| formula | symmetry | system | method | remark | result |
|---|---|---|---|---|---|
| Al2Si4O11 | P-1, #2 | native O interstitial (O_i), under the most favorable growth conditions for the defect | ML-r²SCAN+rVV10 with HSE06 band edges | further charges may be stable | formation energy with the Fermi level at midgap 1.24 eV |
| Sr3Mg9TaFe2 | Cmm2, #35 | - | ML-DFT-r2SCAN | - | plasma frequency ω_p 2.26 eV |
| CuPd(110) on BaF2(111) (fluorite structure) | - | - | ML-r²SCAN+rVV10 with HSE06 band edges | - | n-type barrier height 3.82 eV |
| Cu3W2O9 | Pnma, #62 | (103) surface plane | ML-DFT-r2SCAN | - | surface energy γ 0.46 J/m^2 |
| Fe(100) contact to PtSe2 monolayer | - | - | ML-r²SCAN+rVV10 | - | unrelaxed work of adhesion 2.42 J/m^2 |
| film of Nb3Te(100) (Pm-3n) on TmOI(001) (P4/nmm) | - | - | ML-r²SCAN+rVV10 | this method failed a lab check | work of separation (WoS) 0.49 J/m^2 |
| film of RuAl(111) (Pm-3m) on ZrRu(100) (Pm-3m) | - | - | ML-r²SCAN+rVV10 | this method failed a lab check | work of separation (WoS) 5.52 J/m^2 |
| R3m GeTe(11-20) on Pm-3m SrMg(110), fit 2 | - | - | ML-r²SCAN+rVV10 | this method failed a lab check | work of separation (WoS) 1.60 J/m^2 |
| W(110) on SrMoO4(001) (scheelite structure) | - | - | ML-r²SCAN+rVV10 | this method failed a lab check | interfacial cleavage energy 1.58 J/m^2 |
| amorphous (Sc2O3)0.515(CaO)0.485 | - | - | ML-r²SCAN+rVV10 | a learned potential made the glass | formation energy -3.58 eV atom⁻¹ |
| amorphous Te0.93Sc0.07O1.066N0.599 | - | - | ML-DFT-HSE06 | a learned potential made the glass | predicted E_gap (incl. tail states) 2.57 eV |
| Ca2AsF | P21/c | - | ML-G0W0 with spin-orbit coupling | - | predicted electronic band gap 2.61 eV |
| amorphous Si52La48 oxide | - | - | an ML model of a learned potential | - | dens. 4.46 g/cc |
| C8Cs6O5Sn | P2_12_12_1, #19 | - | ML-r²SCAN+rVV10 | - | effective mass of a hole (m*_h) 11.7 m0 |
| In2NiSe2S2 | Cmm2, #35 | - | ML-DFT-HSE06 | - | predicted electronic band gap 1.89 eV |
| Si(111) contacted by Mg2Au | - | - | ML-r²SCAN with HSE06 band edges | this method failed a lab check | n-type barrier height 0.60 eV |